{"compound": "monoclinic PtP2Se6", "space_group": "No. 5", "method": "ML-r²SCAN+rVV10 and r²SCAN", "largest shear d [pC/N]": 7.1}
{"compound": "Mn2TiNbO8", "space_group": "Cmmm", "method": "ML-r²SCAN+U", "net magnetic moment [μB per atom]": 0.001}
{"compound": "Ba4CoNi8P7Os7", "space_group": "P21/m", "method": "ML-r2SCAN meta-GGA", "Debye temperature [K]": 307}
{"compound": "CuGaSe2(101) [I-42d]/W5Si3(100) [I4/mcm] stack", "method": "ML-r²SCAN+rVV10", "shortest distance across [Å]": 2.33}
{"compound": "rhombohedral La3Mg2Cu3In", "space_group": "No. 146", "method": "ML-r2SCAN meta-GGA", "formation energy with spin-orbit coupling [eV/atom]": -0.25}
{"compound": "tetragonal MnGaCu8Sb7Pt7", "space_group": "No. 111", "method": "ML-r2SCAN meta-GGA", "density [g/cm³]": 11.2}
{"compound": "monoclinic CeGa5", "space_group": "No. 11", "method": "ML-r2SCAN meta-GGA", "elastic constant (C44) [GPa]": 45.2}
{"compound": "cubic ordered Mg0.25Cd0.75S", "space_group": "No. 215", "system": "S_Cd", "method": "ML-r²SCAN+rVV10 with HSE06 band edges", "remark": "further charges may be stable", "transition level below conduction band (0/-1) [eV]": 0.79}